# Surrogate-model predictions (not first-principles results)

Formula; Symmetry; Method; Imaginary part of the interband dielectric function at 1 eV
HfZr3Cr15Ru5; Cmmm; ML-r2SCAN; 45
SrLa2W6; P6/mmm, no. 191; ML-r2SCAN; 32
TiV2Si6; C222, no. 21; ML-r2SCAN; 20
Mg5Ni4Ag; P4/mmm; ML-r2SCAN; 29
Yb2SiB6O; P3m1, no. 156; ML-r2SCAN; 21
Co2S(AsS4); I4_1/amd, no. 141; ML-r²SCAN+U; 10
Pt2In5; C2/m, no. 12; ML-r2SCAN; 46
GdGaSn2; Cmcm, no. 63; ML-r2SCAN; 50
La2PtAu3Y4; P-4m2, no. 115; ML-r2SCAN; 31
NiCu4Ga; C2/m, no. 12; ML-r2SCAN; 26
Au2Ga2Co; Cm, no. 8; ML-r2SCAN; 38
Ba2IrGe; R3m, no. 160; ML-r²SCAN+rVV10; 18